# Neural-network predictions for real and hypothetical materials (not calculations)

## bilayer InS2
ML-r2SCAN+rVV10 results
remark: this method failed a lab check
separation energy per unit area: 0.29 J m⁻²

## bilayer FeTe
ML-r2SCAN+rVV10 results
remark: this method failed a lab check
separation energy per unit area: 0.32 J m⁻²

## bilayer TaAgP₂Se₆
ML-r2SCAN+rVV10 results
remark: this method failed a lab check
separation energy per unit area: 0.27 J m⁻²

## bilayer RhSCl
ML-r2SCAN+rVV10 results
remark: this method failed a lab check
separation energy per unit area: 0.28 J m⁻²

## bilayer Zr2AsNb2
ML-r2SCAN+rVV10 results
remark: this method failed a lab check
separation energy per unit area: 0.42 J m⁻²

## bilayer In₂Te₂O₇F₂
ML-r2SCAN+rVV10 results
remark: this method failed a lab check
separation energy per unit area: 0.60 J m⁻²

## bilayer NbTe₂
ML-r2SCAN+rVV10 results
remark: this method failed a lab check
separation energy per unit area: 0.45 J m⁻²

## bilayer NbNiSe₃
ML-r2SCAN+rVV10 results
remark: this method failed a lab check
separation energy per unit area: 0.35 J m⁻²

## bilayer LiIO₃
ML-r2SCAN+rVV10 results
remark: this method failed a lab check
separation energy per unit area: 0.52 J m⁻²

## bilayer V2NiS4
ML-r2SCAN+rVV10 results
remark: this method failed a lab check
separation energy per unit area: 0.39 J m⁻²

## bilayer NbNi₂Te₃
ML-r2SCAN+rVV10 results
remark: this method failed a lab check
separation energy per unit area: 0.36 J m⁻²

## bilayer Nb₂PdSe₆
ML-r2SCAN+rVV10 results
remark: this method failed a lab check
separation energy per unit area: 0.35 J m⁻²